Estimates, from a fitted model

ML-estimated hardness [gigapascals]
BN$_{0.97}$Se$_{0.03}$ (P6$_3$/mmc, #194): 28.3
Nb$_{3.5}$Ge$_{0.5}$: 7.5
La1.18Ho1.82NbSe7: 2.87
Ir$_7$Ru$_6$Si$_{16}$: 12.7
Na0.03K0.02P1.9Te2.9: 1.54
B$_2$La: 11.8
Au$_{0.15}$Pt$_{2.85}$Sn$_2$: 5.4
FMgNiPd: 3.64
V$_{0.98}$Zn$_{0.02}$AsSe: 5.7
neodymium manganese silicide (NdMn6Si6): 12.7
Ge$_3$Ir: 6.3
YbNiGe: 4.71
Y$_{0.7}$N$_{0.3}$H$_{1.88}$: 5.2
GeNdPt: 4.41
CeGeN (P6$_3$/mmc, #194): 7.0
chlorine pentafluoride: 0.70
As$_4$HfNi$_2$Pd$_2$Ti$_2$: 5.4
Nb$_2$SSi$_2$: 8.3
Pt2.089Ir0.012Fe0.91Ni0.962Cu0.027: 2.89
Al5CoCuFeMnPd: 5.9
Ba$_{0.1}$Sr$_{0.9}$Si$_2$: 4.55
Nb$_{1.45}$Cu$_{1.55}$ (P6$_3$/mmc, #194): 4.39
Sb$_2$Se$_2$Yb: 1.77
Ge$_{1.01}$Te$_{0.95}$S$_{0.05}$: 1.14
PN: 10.7
CsEuS$_3$Tm: 2.08
I$_{12}$Rh$_2$Sn$_3$: 1.05
ordered Ca$_{0.5}$Sr$_{0.5}$P: 3.70
Hf$_2$SnC$_{0.99}$Te$_{0.01}$: 4.07
Al$_2$SiTa$_3$: 13.7
HfSe$_{0.2175}$O$_{0.6525}$: 9.4
Cu$_3$MgO$_{12}$Ti$_4$: 9.8